ML-r2SCAN predicts that a neutral vacancy on the selenium sublattice (V_Se) in orthorhombic ordered Sc2Se1.5S1.5 (Pbcn, #60) (Se-rich) has a formation energy E_f of 3.85 eV.

ML-r²SCAN+rVV10 gives a neutral Se vacancy in Pd2SeS (P-4m2) (Se-rich) a formation energy E_f of 2.82 eV.

ML-r2SCAN predicts that a neutral vacancy on the silicon sublattice (V_Si) in monoclinic ThLuSi2 (C2/c, #15) (Si-rich) has a formation energy E_f of 1.96 eV.

ML-r2SCAN predicts that a neutral vacancy on the gallium sublattice (V_Ga) in monoclinic Ga2Pt2Ti3 (C2/m, #12) (Ga-rich) has a formation energy E_f of 2.09 eV.

ML-r2SCAN predicts that a neutral Ti vacancy in YTiGe (P4/nmm) (Ti-rich) has a formation energy E_f of 2.29 eV.

ML-r2SCAN gives a neutral F vacancy in Ca2Ni2F5 (P2221) (F-rich) a formation energy E_f of 5.45 eV.

ML-r2SCAN gives a neutral vacancy on the germanium sublattice (V_Ge) in tetragonal CoAgGe (P4/nmm, #129) (Ge-rich) a formation energy E_f of 1.92 eV.

ML-r2SCAN gives a neutral vacancy on the scandium sublattice (V_Sc) in orthorhombic Al2GaSc8 (Immm, #71) (Sc-rich) a formation energy E_f of 1.19 eV.